# Properties predicted by machine learning for known or invented materials (not first-principles results)

Be2Sn2AsP3 [C2], interstitial F by an ML model of the study of a defect (r2SCAN, against HSE06's band edges) (remark: further charges may be stable) => formation energy of the defect with the Fermi level at mid-gap, under growth conditions that favour it 2.71 eV
junction between In<sub>0.0625</sub>Al<sub>0.375</sub>Ga<sub>0.5625</sub>Sb and InP<sub>0.75</sub>As<sub>0.25</sub> grown on In<sub>0.875</sub>Ga<sub>0.125</sub>As(001) by ML-HSE06 + spin-orbit coupling (remark: this method failed a lab check) => E<sub>v</sub>(In<sub>0.0625</sub>Al<sub>0.375</sub>Ga<sub>0.5625</sub>Sb) - E<sub>v</sub>(InAs<sub>0.25</sub>P<sub>0.75</sub>) 0.80 eV
Lu5Si3 on 3C-SiC(001) by ML-r2SCAN with HSE06 band edges (remark: this method failed a lab check) => n-type barrier height 0.34 eV
Y<sub>3</sub>GaO<sub>7</sub> [No. 38] by ML-r²SCAN (remark: without LO-TO splitting) => ω<sub>max</sub>(Γ) 850 cm^-1
Ta<sub>2</sub>Ti<sub>4</sub>In<sub>2</sub>SbAs [No. 12] by ML-r²SCAN => estimated electronic band gap 0.00 eV
RbLa2Y2CuS7 [Cmcm], at 300 K by ML-r²SCAN => lattice thermal conductivity without isotope scattering 1.88 W/m-K
orthorhombic Cu<sub>2</sub>SnTe<sub>3</sub>(101)/rhombohedral Sb<sub>2</sub>TeSe<sub>2</sub>(0001) interface by ML-r2SCAN+rVV10 with HSE06 band edges (remark: this method failed a lab check) => n-type barrier height -0.13 eV
Pb(111)/diamond-structured C(111) by ML-r2SCAN+rVV10 (remark: this method failed a lab check) => interface separation energy 0.48 J/m2
amorphous Fe<sub>48</sub>Ni<sub>46</sub>Si<sub>6</sub> by ML-r²SCAN (remark: a learned potential made the glass) => volumetric mass density 8.05 g cm⁻³
CaTe<sub>2</sub>O<sub>7</sub> [No. 74] by ML-r²SCAN => ε<sub>inf</sub> 3.73
YMo2Co10 [Immm] by ML-r²SCAN => modulus of rigidity (G) 70 GPa
AgVO3 [Cm], interstitial H by ML-r2SCAN with HSE06 band edges (remark: further charges may be stable) => (+/0) charge transition level above the VBM 1.65 eV
Gd2GeMoO8 [C2/m] by ML-HSE06 => estimated electronic band gap 3.07 eV
amorphous Ru70Ta22Y8 oxynitride with 20% N by ML-HSE06 (remark: a learned potential made the glass) => estimated band gap including tail states 3.13 eV
Al<sub>2</sub>TeS<sub>2</sub> [No. 225], Zr replacing S, at the allowed chemical potentials that minimize its formation energy by ML-r2SCAN+rVV10 with HSE06 band edges (remark: further charges may be stable) => E<sub>form</sub> (E<sub>F</sub> at midgap) 2.18 eV
AuLu gate on Al<sub>2</sub>O<sub>3</sub> by ML-r²SCAN (remark: a learned potential made the glass; this method failed a lab check) => effective gate work function φ<sub>m</sub>,eff 3.51 eV
AgGaS2O8 [P4/ncc] by ML-r²SCAN => static dielectric constant κ 9.0
Pd [Fm-3m], dilute N solute by ML-r²SCAN => solution energy relative to the elemental solute 1.65 eV
SrAl(110) slab [No. 221] by ML-r²SCAN => E<sub>vac</sub> − E<sub>F</sub> 2.75 eV
Ti<sub>2</sub>Au<sub>3</sub>C [No. 194] by ML-r²SCAN => ΔE<sub>f</sub> -0.46 eV/atom
cubic Mo<sub>3</sub>Ga(110) deposited on trigonal Li<sub>2</sub>CeP<sub>2</sub>(0001) by ML-r2SCAN+rVV10 (remark: this method failed a lab check) => work of separation per unit area 2.61 J/m2
LaNpTl<sub>3</sub>Cu<sub>2</sub>Se<sub>2</sub>S<sub>4</sub> [No. 5] by ML-r²SCAN => modulus of rigidity (G) 17.2 GPa
amorphous Ga<sub>0.43</sub>Zn<sub>0.3</sub>P<sub>0.27</sub>O<sub>1.62</sub> by ML-r2SCAN+rVV10 (remark: a learned potential made the glass) => E-modulus 78 GPa
MgMo<sub>2</sub>N<sub>4</sub> [No. 13], neutral N-site vacancy, nitrogen-rich environment by ML-r²SCAN => ΔE<sub>f</sub> 0.68 eV